Approximate values from a learned model (not calculations)

When Ca<sub>3</sub>Hf<sub>9</sub>Zn<sub>4</sub>Cu<sub>2</sub>Rh<sub>3</sub> (space group #38) is calculated with ML-r2SCAN meta-GGA, the imaginary part of the interband dielectric function at 5 eV is 7.6.
When Hf4BiSb2 (space group Cmcm) is calculated with ML-r2SCAN meta-GGA, the imaginary part of the interband dielectric function at 5 eV is 12.